Surrogate-model predictions

* m-ZrO2, defect pair of Sr incorporated on the Zr sublattice and a Zr-site vacancy: estimated hybrid DFT (HSE06) binding energy (positive if they attract) (Fermi level at mid-gap) -0.47 eV
* Si, defect pair of Mo on a lattice site and P on a lattice site: ML-predicted hybrid DFT (HSE06) binding energy (positive if they attract) (between neutral defects) 0.59 eV
* ZnGaInO4 (P2/m, no. 10), defect pair of Mg incorporated on the Ga sublattice and W incorporated on the Zn sublattice, an ordered alloy: ML-estimated hybrid DFT (HSE06) (remark: shallow levels aren't counted) transition level below conduction band (+2/+1) 0.57 eV
* hexagonal La2O3, defect pair of C incorporated on the La sublattice and an O-site vacancy: ML-predicted hybrid DFT (HSE06) binding energy (positive if they attract) (Fermi level at mid-gap) 0.64 eV
* AlAs, interstitial Mo (Mo_i) diffusion, q=0: ML-estimated hybrid DFT (HSE06) migration barrier 1.62 eV
* wurtzite AlN (P63mc), As on N's site next to Zn on Al's site: surrogate hybrid DFT (HSE06) (remark: shallow levels aren't counted) transition level above valence band (0/-1) 2.29 eV
* h-BN (P6_3/mmc, no. 194), defect pair of Ga incorporated on the B sublattice and Si incorporated on the B sublattice: ML-hybrid DFT (HSE06) binding energy (positive if they attract) (Ga_B(0) + Si_B(+1) → Ga_B–Si_B(+1)) 0.15 eV
* alpha-quartz SiO2 (P3_221, no. 154), defect pair of Al incorporated on the Si sublattice and the O self-interstitial: surrogate hybrid DFT (HSE06) binding energy (positive if they attract) (Fermi level at the conduction band's bottom) -1.47 eV